PbTl2Br2Cl2 in C2/m / ML-r2SCAN+rVV10 / CBM effective mass: 0.50 m_e